Values estimated by a neural network for materials that may not exist (not first-principles results)

ML-DFT-r2SCAN gives the point defect V$_{Li}^{0}$ in Cu$_{16}$LiRbGe$_{3}$ [#1] (Li-rich limit) a defect formation enthalpy ΔH$_{f}$ of 1.16 eV.